Surrogate-model predictions

Compound & System & Theory & Remark & Transition level ε(+1/+3) measured from the VBM [eV] \\
\hline
GaN & complex formed by bromine replacing nitrogen and silicon replacing gallium (Br_N–Si_Ga) & surrogate HSE & shallow levels aren't counted & 2.22 \\